Surrogate-model predictions

Calculations on La substituting for Al and the C interstitial side by side in theta-Al2O3 (space group C2/m) with ML-HSE06 (remark: shallow levels aren't counted) yield a 0/-1 level relative to the VBM of 4.7 eV.